| Formula | Functional | Remark | n-SBH [eV] |
|---|---|---|---|
| 4H-SiC(0001̄)–V₃Pd interface | ML-r²SCAN with HSE06 band edges | this method failed a lab check | 1.23 |
| BP(001)–TiCu interface | ML-r²SCAN with HSE06 band edges | this method failed a lab check | 0.85 |
| Ge(100)–MgAu interface | ML-r²SCAN with HSE06 band edges | this method failed a lab check | 0.55 |
| Nb3Os on β-Ga2O3(100) | ML-r²SCAN with HSE06 band edges | this method failed a lab check | 0.25 |